Surrogate-model predictions

We ran ML-predicted r2SCAN on the +1 state of Ga interstitial in ZrO2 (tetragonal) and found that its activation energy for migration is 1.56 eV.
When interstitial Cr in the 0 charge state in SiC [F-43m] (3C) is calculated with estimated HSE06, the activation energy for migration is 3.28 eV.
We ran ML-predicted r2SCAN on mobile interstitial P, q = +3 in Al2O3 [R-3c] (corundum) and found that its migration barrier is 2.6 eV.
We ran ML-predicted r2SCAN on Fe in interstitial configuration, q = +1 in rock-salt MgO and found that its migration barrier is 0.29 eV.
We ran ML-r2SCAN on Y substituting Zn and migrating via a Zn vacancy with charge -1 in zinc-blende ZnSe and found that its hopping barrier for long-range diffusion is 1.6 eV.
We ran surrogate r2SCAN on Pd_i with charge +2 in HfO2 (polar orthorhombic) and found that its migration enthalpy is 2.13 eV.
We ran estimated r2SCAN on the -1 state of mobile interstitial Al in ZnTe [F-43m] (zinc-blende) and found that its hopping barrier for long-range diffusion is 0.92 eV.
We ran estimated HSE06 on Ge_i in the 0 charge state in SnO [P4/nmm] (tetragonal) and found that its activation energy for migration is 0.85 eV.